Estimates, from a fitted model

ML-estimated atomic volume [Å³]:
CdOs2S5: 18.29
Er2O2S0.06Se0.94: 16.75
NaTbSnS4: 24.9
As2F6K2O4S: 16.17
AgBrC5H6N2S4: 14.48
H3Hf2OSe: 11.44
YVO3.88Se0.12: 12.90
Ba3Bi2O9Se [P-3c1]: 16.61
Cl10FeLa6: 29.0
Cu2F5Rb: 14.29
AgP2S6Ti: 20.8
Fe2La2O5: 13.16
Cl4CoK [P212121]: 26.3
AgAl6FH6O4: 10.41
NdTaTe4 [P21/c]: 30.0
Mo2H6Rh: 7.23